Surrogate-model predictions for possibly hypothetical materials:

When a (110) slab of CdBi2O4 (P4_2/mbc, No. 135) is calculated with ML-r²SCAN, the valence band maximum below the vacuum level is 5.80 eV.
We ran ML-r²SCAN on a (001) slab of Ni2PH2Cl3 (Pmmn, No. 59) and found that its valence band maximum below the vacuum level is 6.14 eV.
We ran ML-r2SCAN+U on a (031) slab of ordered Sr0.75Ca0.25Ni3O4 (Pmmn, No. 59) and found that its valence band maximum below the vacuum level is 4.13 eV.
We ran ML-r²SCAN on a (010) slab of LT-hafnium molybdate and found that its valence band maximum below the vacuum level is 8.94 eV.
We ran ML-r²SCAN on a (0001) slab of AgAlC2O6 (R-3, No. 148) and found that its valence band maximum below the vacuum level is 5.04 eV.
When a (001) slab of ordered Cu2Hg0.6Cd0.4SnS4 (C2, No. 5) is calculated with ML-r²SCAN, the valence band maximum below the vacuum level is 5.17 eV.
When the (201) surface of Ti6Sn7O26 (P-421m) is calculated with ML-r²SCAN, the valence band maximum below the vacuum level is 7.48 eV.
We ran ML-r²SCAN on a (123) slab of CdBeGe2As4 (I-4, No. 82) and found that its valence band maximum below the vacuum level is 5.16 eV.